## Ba3Ca on amorphous Al2O3
ML-DFT-r2SCAN results
remark: a learned potential made the glass
unrelaxed work of separation: 2.54 J/m2

## V3Ta on top of a-HfSiO4, with 7 O/nm² at the interface
ML-DFT-r2SCAN results
remark: a learned potential made the glass
unrelaxed work of separation: 1.62 J/m2

## crystalline HfWC2 on amorphous HfSiO4 with 2 O/nm² between them
ML-DFT-r2SCAN results
remark: a learned potential made the glass
unrelaxed work of separation: 2.38 J/m2

## Ni3Mo on top of a-Al2O3, with 4.5 O/nm² at the interface
ML-DFT-r2SCAN results
remark: a learned potential made the glass
unrelaxed work of separation: 2.13 J/m2

## largely disordered MgZn on top of a-ZrO2
ML-DFT-r2SCAN results
remark: a learned potential made the glass
unrelaxed work of separation: 2.39 J/m2

## largely disordered Zr3Ni on top of a-ZrO2, with 7 O/nm² at the interface
ML-DFT-r2SCAN results
remark: a learned potential made the glass
unrelaxed work of separation: 3.64 J/m2

## Ti3Y on top of a-ZrO2, with 7 O/nm² at the interface
ML-DFT-r2SCAN results
remark: a learned potential made the glass
unrelaxed work of separation: 3.72 J/m2

## crystalline W3TiN4 on top of a-ZrO2, with 7 O/nm² at the interface
ML-DFT-r2SCAN results
remark: a learned potential made the glass
unrelaxed work of separation: 4.36 J/m2

## crystalline Zn3TiN4 on top of a-Al2O3, with 7 O/nm² at the interface
ML-DFT-r2SCAN results
remark: a learned potential made the glass
unrelaxed work of separation: 2.58 J/m2

## largely disordered NiTa on top of a-HfO2
ML-DFT-r2SCAN results
remark: a learned potential made the glass
unrelaxed work of separation: 3.52 J/m2

## CoPt on top of a-HfO2, with 4.5 O/nm² at the interface
ML-DFT-r2SCAN results
remark: a learned potential made the glass
unrelaxed work of separation: 2.45 J/m2

## Ni3Be on top of a-ZrO2, with 7 O/nm² at the interface
ML-DFT-r2SCAN results
remark: a learned potential made the glass
unrelaxed work of separation: 3.56 J/m2